Approximate values from a learned model for materials that may not exist

NbFe2 [I4/mmm], (110) surface by ML-r2SCAN meta-GGA → surface energy 2.44 J/m²
a-HfTaLaO<sub>x</sub> (Hf:Ta:La = 44:30:26) by ML-r²SCAN+rVV10 (remark: a learned potential made the glass) → density 8.15 g/cm³
ZnSc5Se4 [I4/m] by ML-r2SCAN meta-GGA → plasma frequency 2.59 eV
a-Ga–As–Se (23 at.% Ga, 15 at.% As and 62 at.% Se) by ML-r²SCAN+D3 (remark: a learned potential made the glass) → estimated gap without tail states 1.67 eV
AlWB<sub>2</sub>O<sub>6</sub> [R-3, #148] by ML-r²SCAN+U+rVV10 → shear modulus 110 GPa
a-Si-Al-Hf-O-N (cation ratio Si:Al:Hf = 43:37:20, N/(N+O) = 0.15) by ML-r2SCAN meta-GGA (remark: a learned potential made the glass) → static dielectric constant 8.6
Al<sub>5</sub>Ba<sub>4</sub>SiAsO<sub>12</sub> [I-4, #82], F<sub>O</sub> by an ML model of the study of a defect (r²SCAN, against HSE06's band edges, with one trapped carrier's self-interaction removed) (remark: further charges may be stable) → defect's formation energy in mid-gap, under the growth that favours it 0.98 eV
Sb<sub>3</sub>InSn<sub>2</sub>Se<sub>8</sub> [C2/m, #12], Cd<sub>In</sub>, in the growth limit that most favours this defect by ML-r²SCAN+rVV10 with HSE06 band edges (remark: further charges may be stable) → formation energy with Fermi level in mid gap 0.09 eV
a-LaHfO<sub>x</sub> (La:Hf = 53:47) by ML-r2SCAN meta-GGA (remark: a learned potential made the glass) → static dielectric constant 22.5
ordered Cs<sub>0.25</sub>Rb<sub>0.75</sub>Br [Cmmm, #65] by ML-r²SCAN+rVV10 → bulk modulus 14.7 GPa
YbY3ZnNi3 [Pbca], (100) surface by ML-r2SCAN meta-GGA → work function 3.07 eV
Cu<sub>7</sub>Ga<sub>6</sub>Ta<sub>2</sub>Hf [P-6m2, #187] by ML-r²SCAN, quasi-harmonic to first order → mean linear thermal expansion at 300 K by r2SCAN 12.2 10⁻⁶/K
crystalline NbYC2 on amorphous Al2O3 with 7 O/nm² between them by ML-r2SCAN meta-GGA (remark: a learned potential made the glass; this method failed a lab check) → effective work function 4.07 eV
amorphous Co–Zr–P alloy (72 at.% Co, 14 at.% Zr and 14 at.% P) by ML-r2SCAN meta-GGA (remark: a learned potential made the glass) → density 7.97 g/cm³
NiTaZr [Fmmm, #69] by ML-r2SCAN meta-GGA → bulk modulus 171 GPa
bilayer TaReTe4 by ML-r²SCAN+rVV10 (remark: this method failed a lab check) → work of separation 0.347 J/m²
a-TiZrAlO<sub>x</sub> (Ti:Zr:Al = 72:21:7) by ML-r²SCAN with HSE06's shift (remark: a learned potential made the glass; this method failed a lab check) → estimated Tauc gap 4.10 eV
Cs<sub>3</sub>NSeO<sub>3</sub> [R3c, #161], (11-20) face by ML-r2SCAN meta-GGA → ionization potential 3.40 eV
IrNi<sub>5</sub>Mg<sub>6</sub>O<sub>17</sub> [P2<sub>1</sub>, #4] by ML-r²SCAN+U → energy of formation -1.79 eV per atom
Ag<sub>2</sub>In<sub>6</sub>Al<sub>2</sub>Se<sub>3</sub>S<sub>10</sub> [P2<sub>1</sub>, #4], In<sub>Ag</sub>, in the growth limit that most favours this defect by ML-r²SCAN with HSE06 band edges (remark: further charges may be stable) → formation energy with Fermi level in mid gap -0.01 eV
ZnTe(001)/TiB interface by ML-r2SCAN meta-GGA → interface energy 1.35 J/m²
amorphous Sb14Ge19S54Se13 by ML-r2SCAN meta-GGA (remark: a learned potential made the glass) → static dielectric constant 9.5
P-4m2 Si3Ge(112) [diamond structure (110)] on I4/mmm Sr2HfO4(001) by ML-r²SCAN+rVV10 with HSE06 band edges → valence offset (film less substrate) 3.51 eV
cobalt(II) telluride (CoTe) [R-3m, #166], (0001) face by ML-RPBE → adsorption energy of O by RPBE 2.23 eV